Q: What does ML-r2SCAN with HSE06 band edges give for the point defect C<sub>As</sub> in CdSiAsP in No. 9 (under the most favorable growth conditions for the defect) (remark: further charges may be stable)?
A: The formation energy with Fermi level in mid gap is 2.08 eV.

Q: What does ML-r2SCAN+rVV10 with HSE06 band edges give for SrHfO<sub>3</sub>(101) [Pnma] on a SiO<sub>2</sub>(01-11) [P3<sub>2</sub>21] substrate, coincidence cell 3?
A: The valence offset (film less substrate) is 1.61 eV.

Task: estimate the ML-r2SCAN+rVV10 result for the point defect V<sub>Bi</sub><sup>0</sup> in BiSb<sub>7</sub>O<sub>12</sub> in No. 12 (Bi-rich conditions).
Answer: formation energy 4.49 eV

Q: What does ML-r2SCAN+rVV10 with HSE06 band edges give for HfO<sub>2</sub>(111) [Fm-3m] on a Sr<sub>2</sub>Ta<sub>2</sub>O<sub>7</sub>(010) [Cmcm] substrate, coincidence cell 2?
A: The valence offset (film less substrate) is 0.58 eV.

Task: estimate the ML-r2SCAN result for the point defect V<sub>Ti</sub><sup>0</sup> in SrTi<sub>3</sub>Pb<sub>2</sub> in No. 191 (Ti-rich conditions).
Answer: formation energy 0.91 eV

Task: estimate the ML-r2SCAN result for Be and Ge on each other's sites in LuBeGe in No. 187 (charge: 0).
Answer: energy to exchange two nearby atoms 1.59 eV

Task: estimate the ML-r2SCAN+rVV10 with HSE06 band edges result for the point defect Cu<sub>Mg</sub> in MgHgCd<sub>2</sub>S<sub>4</sub> in No. 121 (under the most favorable growth conditions for the defect) (remark: further charges may be stable).
Answer: formation energy with Fermi level in mid gap 0.49 eV

Q: What does ML-r2SCAN give for InY<sub>2</sub>N<sub>3</sub> in No. 36?
A: The mean lattice thermal conductivity with one isotope of each element at 300 K by the Boltzmann equation in r2SCAN is 21.8 W/(m K).

Q: What does ML-HSE06 with spin–orbit coupling give for the InP/Al<sub>x</sub>Ga<sub>1−x</sub>Sb (x = 0.125) heterojunction, (001) orientation, at the in-plane lattice constant of In<sub>0.9375</sub>Ga<sub>0.0625</sub>P (remark: this method failed a lab check)?
A: The electron barrier from the first layer into the second is 0.54 eV.

Q: What does ML-r2SCAN, quasi-harmonic to first order give for Sc<sub>2</sub>KS in No. 166?
A: The mean linear thermal expansion at 300 K by r2SCAN is 17.9 10⁻⁶/K.

Task: estimate the ML-HSE06 result for Ba<sub>2</sub>MnTeS<sub>6</sub> in No. 14.
Answer: estimated band gap 1.05 eV

Task: estimate the ML-r2SCAN+rVV10 with HSE06 band edges result for Fm-3m MgS(100) on P-43m Cu3TaTe4(110).
Answer: valence offset (film less substrate) -1.57 eV

Task: estimate the ML-r2SCAN result for non-crystalline Fe-Co-B-La (20 at.% Co, 10 at.% B and 6 at.% La, balance Fe) (remark: a learned potential made the glass).
Answer: density 7.48 g/cm³

Q: What does ML-r2SCAN+rVV10 with HSE06 band edges give for Bi<sub>2</sub>GeTe<sub>4</sub>(0001) [R-3m] on a BP(111)B [F-43m] substrate?
A: The valence offset (film less substrate) is -0.06 eV.

Task: estimate the ML-DD-RSH-CAM result for the point defect Br<sub>O</sub> in antimony(III) oxyfluoride (SbOF) in No. 62 (remark: further charges may be stable).
Answer: transition level above valence band (+1/0) 3.85 eV

Task: estimate the ML-r2SCAN result for Ca3Si8P14 in P21/c.
Answer: mean lattice thermal conductivity with one isotope of each element at 300 K by the Boltzmann equation in r2SCAN 2.85 W/(m K)

Q: What does ML-r2SCAN give for Be<sub>2</sub>MnPC<sub>4</sub> in No. 121?
A: The hole mass is 1.04 m_e.

Q: What does ML-RPBE give for the (001) surface of HfZrSb<sub>2</sub> in No. 123?
A: The adsorption energy of CH3 by RPBE is 0.54 eV.

Q: What does ML-r2SCAN+rVV10 give for LiCuPb<sub>8</sub>I<sub>10</sub> in No. 166?
A: The estimated band gap is 0.98 eV.

Q: What does ML-HSE06 give for monoclinic USr2V3Se6 in C2/m, No. 12?
A: The estimated band gap is 1.52 eV.

Task: estimate the ML-r2SCAN+rVV10 result for RbLiNpCl<sub>6</sub> in No. 163.
Answer: bulk modulus 16.8 GPa

Q: What does ML-r2SCAN give for Ca<sub>2</sub>Gd<sub>2</sub>O<sub>5</sub> in No. 12?
A: The static dielectric constant is 17.4.

Q: What does ML-r2SCAN give for glassy SiN<sub>0.053</sub> (mass density 2.375 g cm⁻³) (remark: a learned potential made the glass)?
A: The static dielectric constant is 17.1.

Q: What does ML-r2SCAN+rVV10 with HSE06 band edges give for monolayer HfS2 on Sb(0001) (remark: this method failed a lab check)?
A: The electron barrier is 0.24 eV.

Q: What does ML-r2SCAN give for SnAu<sub>3</sub>In<sub>3</sub> in No. 59?
A: The mean linear thermal expansion at 300 K is 18.3 ppm/K.

Task: estimate the ML-PBE0 result for the point defect Ti<sub>Hf</sub> in ferroelectric orthorhombic hafnium oxide (remark: further charges may be stable).
Answer: transition level above valence band (+1/0) 0.80 eV

Q: What does an ML model of a learned potential give for amorphous Sb73La27 oxide?
A: The density is 4.96 g/cm³.

Task: estimate the ML-r2SCAN+U result for the (11-1) surface of magnesium metavanadate (MgV<sub>2</sub>O<sub>6</sub>) in No. 14.
Answer: ionization energy 8.06 eV

Task: estimate the ML-r2SCAN result for triclinic Mg4AsBr5 in P-1, No. 2.
Answer: estimated band gap 2.64 eV

Q: What does ML-r2SCAN give for BaFe2O4 in I41/a?
A: The static dielectric constant is 14.7.

Q: What does ML-r2SCAN give for MgGaF<sub>5</sub> in No. 2?
A: The shear modulus is 45.2 GPa.

Task: estimate the ML-r2SCAN with HSE06's shift result for glassy Se-Te-Ge-Sb (20 at.% Te, 19 at.% Ge and 7 at.% Sb, balance Se) (remark: a learned potential made the glass; this method failed a lab check).
Answer: estimated Tauc gap 1.26 eV